Output of a DFT surrogate for materials that may not exist

crystal; symmetry; system; functional; work function Φ [eV]
(100) Ru7Zr3As4 surface; C2/m, #12; -; ML-r2SCAN; 4.18
(110) MgCa4Sr surface; P4/mmm, #123; -; ML-PBEsol; 2.93
(110) ReKN2 surface; Cmce, #64; -; ML-r2SCAN; 2.34
(213) BiAu2Ho5 surface; I4/mcm, #140; -; ML-r2SCAN; 3.27
(101) ZnZrSc4 surface; P4/mmm, #123; -; ML-PBEsol; 3.41
(011) Fe2Ca3Ge7 surface; Cmmm, #65; -; ML-r2SCAN; 3.69
(21-31) Au2Mo surface; P6/mmm, #191; -; ML-r2SCAN+rVV10; 4.94
Mg2CoPd9; P4/mmm; (112) surface; ML-r2SCAN; 4.67